According to ML-r2SCAN with HSE06 band edges, P on O's site in NaCaO3 [P6/m] (remark: further charges may be stable) has a (-1/0) CTL below the CBM of 1.4 eV.

At the ML-r2SCAN+U level, Fe1 O6 Sb1 V1 [P4_2nm] shows a vib. free energy (200 K) of 67 meV/atom.